Estimates, from a fitted model

Columns: ML-estimated fundamental gap [eV]; ML-estimated static dielectric constant ε_s; ML-estimated rigidity modulus [GPa]
CsCa1.82Ge0.18O4 is 4.1, 10.4, 27.6
AsSe4Au is 1.2, 13.5, 11.3
SnNF is 2.6, 13.8, 68
KAg2PSe4 is 2.2, 10.4, 11.9
GaO8Sr4Ta is 4.4, 17.9, 63
Pr2.4Gd0.6Si2S8I is 2.9, 13.7, 23.6
BaErCuSe3 is 2.0, 13.5, 27.6
Ba0.85Sr0.15ZrN2 is 1.9, 36.8, 47.8
Rb2HgCl4 is 3.8, 7.5, 4.65
GaAs0.14P0.86 is 2.1, 11.4, 54
PO3 is 7.4, 4.18, 18.5
Er3Pb4Se5I7 is 1.9, 19.3, 12.6
GdSmSePtO4 is 1.8, 17.5, 48.5
Sr8.007Si0.6129Ge1.4301Bi7.949Se24 is 0.8, 51, 19.3
Cd3Se4Zn is 1.8, 9.5, 18.0
Sm0.3La1.7N3 is 1.4, 30.2, 52
Li0.6Ge0.1Sn1.9As2 is 0.75, 21.5, 21.9
K2ZnSi3Se8 is 3.1, 8.2, 11.7
Cs6HgPd3I20 is 1.1, 8.9, 5.5
CsPbBr1.27Cl1.73 is 2.7, 25.1, 8.2
P63mc Al0.9Ga0.1N is 5.7, 9.3, 126
Na2In2GeTe6 is 1.5, 11.6, 8.1
NbNd2O6Rb is 4.2, 21.9, 48.1
Ge0.2512Si0.0218Sn0.641Mn0.086Te (Fm-3m, #225) is 0.37, 78, 18.1